# Learned estimates of DFT results for known or invented materials

P4/nmm TmOI(001) on P63mc CaO(11-20) was studied in ML-r2SCAN+rVV10, where its interface dipole equals -0.06 eV.
C2/c CaGa$_{4}$O$_{7}$(110) with a P6$_{3}$/mmc MoTe$_{2}$(0001) overlayer was studied in ML-r2SCAN+rVV10, where its interface dipole equals -0.53 eV.